A fitted model's guesses for materials that may not exist

ML-r²SCAN on a learned potential's paths run on GaN in Fm-3m, N migration by the vacancy mechanism, charge: -3, path: the easiest finished: migration energy = 2.04 eV
ML-HSE06 on a learned potential's paths run on Na4WSe4S in No. 129, S diffusion via vacancies, ion charge: -2, path: the easiest finished: migration energy = 1.24 eV